Estimates, from a fitted model

Columns: ML-estimated linear thermal expansion coefficient [10⁻⁶/K]; ML-estimated formation enthalpy [eV/atom]
Pb0.3Sn0.7F4 | 17.7 -2.31
LiOs2Ge | 9.3 -0.12
Mg2P0.9Sb0.1O5H | 8.9 -2.65
TiMoF6 (Fm-3m) | 2.6 -2.98
MnV3Co3Au3O15 | 8.9 -1.58
Pt2CN | 10.0 0.28
Sr3Li4P4 | 16.2 -1.06
LiAl0.15B0.85O2 | 16.5 -2.72